These notes report only estimates from a machine-learned model of what the named methods would give, not calculations or measurements. Some random noise has been added.

For Y(0001) on α-MoB-type MoB(112) with 0.30 ML of N trapped beneath the film (remark: not checked against measurements), the film-substrate work of separation (including relaxation, with the impurity remaining on the surface where it is more stable) at the surrogate r2SCAN level of theory is 2.70 J/m2.
Question: For Ga at a site normally held by Si in the interfacial region of Ga (α-gallium)/Si(111) (remark: an idealized interface), what is the dopant segregation energy (best interface site relative to the semiconductor interior, negative if the interface is preferred) in surrogate r2SCAN? Answer: about -0.2 eV.
The value we adopt for the surrogate HSE06 binding energy (separated minus paired, all defects neutral) of the H-on-O substitution in the first coordination shell of one Au atom in place of a host Al atom in rhombohedral LaAlO3 is 2.8 eV.
With exchange and correlation described by surrogate HSE06, the neutral binding energy (referenced to the two isolated neutral defects, positive if pairing is favoured) for one Hf atom in place of a host Si atom directly beside one Nb atom in place of a host Si atom in SiGe is about 0.52 eV.
When ZrIr3 on Si(111) with H at an interstitial site at the interface (remark: an idealized interface) is treated with surrogate r2SCAN, the segregation energy (dopant energy at the best interface site minus that inside the semiconductor) is -0.9 eV.
